- monoclinic Y$_8$PtCu$_2$ (space group C2/m): ML-DFT (r2SCAN) G-modulus 25 GPa
- amorphous As5Ge12Si7Te76: ML-r2SCAN+D3 (remark: a learned potential made the glass) E$_{form}$ 0.1 eV per atom
- Li2Si5B2SO13 (space group P4/mmm): ML-DFT (r2SCAN) (remark: without LO-TO splitting) highest optical phonon frequency at Γ 1342 cm-1
- monoclinic BaB$_6$O$_4$N$_4$ (space group C2/c), temperature: 300: ML-DFT (r2SCAN) isotropic average of the lattice thermal conductivity tensor at 300 K without isotopic disorder (phonon Boltzmann equation, r2SCAN meta-GGA) 10 W/m-K
- trigonal Ge$_3$I$_4$Br$_2$ (space group P$\bar{3}$m1): ML-r2SCAN+rVV10 hole effective mass m$_h$* 1.5 m0
- amorphous Si31Ge11S58: ML-hybrid DFT (HSE06) (remark: a learned potential made the glass) estimated bandgap without tail states 3.0 eV
- RbTe2O6 (space group C2/m), Rb migration by the vacancy mechanism, charge: 3, path: the easiest: ML-r2SCAN+U on a learned potential's paths migration energy 1.2 eV
- monoclinic RhAs$_2$ (rhodium diarsenide) (space group P2$_1$/c), substitutional tellurium on the arsenic site (TeAs): ML-hybrid DFT (HSE06) (remark: further charges may be stable) trap level E$_t$ − E$_v$ (1+/0) 0.6 eV